triclinic Ag6NiSi2S8 (P-1); ML-r²SCAN+rVV10; hole eff. mass: 2.35 m₀
Cs2CeO3 (Cmc21); ML-r2SCAN meta-GGA; hole eff. mass: 4.8 m₀
monoclinic YBi2ScO6 (C2/m); ML-r2SCAN meta-GGA; hole eff. mass: 1.97 m₀
tetragonal Cu2MnGeS4 (I-42d); ML-r2SCAN meta-GGA; hole eff. mass: 1.47 m₀